Properties predicted by machine learning for materials that may not exist

In9 S4 Sc3 Se8 (P3̄1m, No. 162), calculated at 300 K by ML-r2SCAN+rVV10 -> median heat-carrier MFP 13.5 nm
Au2 Ca2 Hf1 S9 Sn2 (C2/m, No. 12), calculated at 300 K by ML-DFT-r2SCAN -> median heat-carrier MFP 11.6 nm
Mg1 Sr7 Te8 (F4̄3m, No. 216), calculated at 300 K by ML-r2SCAN+rVV10 -> median heat-carrier MFP 26.3 nm
Cu1 P2 S6 (C2, No. 5), calculated at 300 K by ML-r2SCAN+rVV10 -> median heat-carrier MFP 30.2 nm
Ag1 Au1 In5 S16 Y5 (C2/c, No. 15), calculated at 300 K by ML-DFT-r2SCAN -> median heat-carrier MFP 10.7 nm
Cu1 O24 Sb3 Si6 (R3, No. 146), calculated at 300 K by ML-DFT-r2SCAN -> median heat-carrier MFP 38 nm
Mg1 S7 Si24 Zn6 (P1̄, No. 2), calculated at 300 K by ML-DFT-r2SCAN -> median heat-carrier MFP 68 nm
Ag4 Cd7 S16 Sc4 Zn1 (P1, No. 1), calculated at 300 K by ML-r2SCAN+rVV10 -> median heat-carrier MFP 35.4 nm
Ba1 Cr2 O5 (Pbam, No. 55), calculated at 300 K by ML-r2SCAN+U -> median heat-carrier MFP 43 nm
Ga1 S5 Sb1 Sr2 (Pc, No. 7), calculated at 300 K by ML-r2SCAN+rVV10 -> median heat-carrier MFP 18.2 nm
Zr2Nb2Cr2Mo2WO18 (P-1), at 300 K by ML-r2SCAN+U -> median heat-carrier MFP 52 nm
Au1 Rb2 Sb1 (Cmcm, No. 63), calculated at 300 K by ML-r2SCAN+rVV10 -> median heat-carrier MFP 8.3 nm